Estimated by a model fitted to DFT

At the ML-r²SCAN+rVV10 level, Fm-3m Li2O(111) covered by P4/nmm BiOCl(001) shows a work of separation of 0.3 J/m2. At the ML-r²SCAN+rVV10 level, Pnnm CrB4(100) on P63/mmc Ti3Al(20-21) shows a work of separation of 6.7 J/m2. According to ML-r²SCAN+rVV10, Im-3m W(111) on P63/mmc Ti3Al(10-10) has a work of separation of 5.1 J/m2. At the ML-r²SCAN+rVV10 level, Pm-3m CuAu3(110) on P-421c Pd4Se(100) shows a work of separation of 3.1 J/m2. According to ML-r²SCAN+rVV10, P2_12_12_1 GeF2(100) covered by Fm-3m Cs2TeBr6(100) has a work of separation of 0.2 J/m2. According to ML-r²SCAN+rVV10, C2/m CuNbO3(110) on F-43m YNiBi(100) has a work of separation of 1.8 J/m2. At the ML-r²SCAN+rVV10 level, Fm-3m Cu(111) on I4/mmm TiGa3(001) shows a work of separation of 3.1 J/m2. According to ML-r²SCAN+rVV10, C2/m Ni3Sn4(001) on P6/mmm YSi2(10-10) has a work of separation of 2.1 J/m2.